Q: What does ML-r²SCAN give for LaYAl2Si2 [P-3m1, No. 164]?
A: The K_0 is 82 GPa.

Q: What does ML-r²SCAN give for Fe3Cu2ZnAl4 [Pmmm, No. 47]?
A: The K_0 is 127 GPa.